# Approximate values from a learned model for real and hypothetical materials

Compound  Symmetry  Case  Method  Remark  Result
Bi2Cu3Tm3La6O12 (11-20) surface  P3m1, no. 156  -  ML-r2SCAN meta-GGA  4f levels left out  ionisation energy 2.83 eV
CdCu2SiSe2S2  C2, no. 5  Mg substituting for Cu (Mg_Cu)  ML-r²SCAN with HSE06 band edges  further charges may be stable  ε(0/+1) − E_v 1.85 eV
Fm-3m NaBr(110) on Fd-3m Si(111)  -  -  ML-r²SCAN+rVV10 with HSE06 band edges  -  ΔE_v (NaBr relative to Si) -3.50 eV
ZnRbCl3  C2/c, no. 15  -  ML-r²SCAN+rVV10  -  hole effective mass 3.6 m_e
Mg9Cu2Pt  P6/mmm, no. 191  -  ML-r2SCAN meta-GGA  -  E_f -0.22 eV/atom
GaMn7CaSr4O19  Cm, no. 8  -  ML-r²SCAN+U  -  electron effective mass 1.49 m_e
RuO7N2  P63/mmc, no. 194  -  ML-r2SCAN meta-GGA  -  static k value 6.9
Na2Ba3P4O14  P-1, no. 2  -  ML-r2SCAN meta-GGA  -  static k value 8.6